Task: estimate the ML-r2SCAN+rVV10 result for monoclinic PdSn2Al2S7 (C2/c).
Answer: cohesive energy 4.13 eV/atom